Surrogate-model predictions

crystal; functional; remark; work of separation (WoS) [J/m^2]
rhombohedral KLaO2(10-14) covered by hexagonal Nb2AlC(0001); ML-r2SCAN+rVV10; this method failed a lab check: work of separation; 1
tetragonal TiGa3(112) covered by rhombohedral HgIn(01-12); ML-r2SCAN+rVV10; -; 1.4
hexagonal ScB2(10-11) covered by tetragonal Ti4O5(001); ML-r2SCAN+rVV10; -; 2.8
R-3m PdCoO2(01-12) on Pm-3m TmAu(111); ML-r2SCAN+rVV10; -; 3.1
cubic NaCl(110) covered by hexagonal PbI2(0001) [4H polytype]; ML-r2SCAN+rVV10; -; 0.2
hexagonal MoS2(0001) covered by hexagonal K3Bi(10-10); ML-r2SCAN+rVV10; -; 0.4
Pm-3m LaZn(110) on P21 HfZrO4(001) [ferroelectric hafnia (100)]; ML-r2SCAN+rVV10; this method failed a lab check: work of separation; 1.7
C2/c Cu6Sn5(110) on R-3m Sb(01-15); ML-r2SCAN+rVV10; -; 1
orthorhombic BaZnF4(010) covered by cubic ZrRu(100); ML-r2SCAN+rVV10; this method failed a lab check: work of separation; 1.4
cubic SiGe(110) covered by tetragonal AlInP2(100) [zincblende (110)]; ML-r2SCAN+rVV10; -; 2.5
Pm-3m YPd3(110) on Fd-3m LaPt2(110); ML-r2SCAN+rVV10; -; 3.7
trigonal NiTe2(0001) covered by hexagonal WN(10-10); ML-r2SCAN+rVV10; -; 0.5
R3m GeTe(11-20) on I41/a CaWO4(101); ML-r2SCAN+rVV10; -; 0.4
tetragonal Ta5Si3(110) covered by orthorhombic Pt3Ge2(100); ML-r2SCAN+rVV10; -; 4.4
cubic PbS(111) covered by trigonal Hf2N2S(0001); ML-r2SCAN+rVV10; -; 0.4
orthorhombic YSi(111) covered by cubic Pt(100); ML-r2SCAN+rVV10; -; 4.6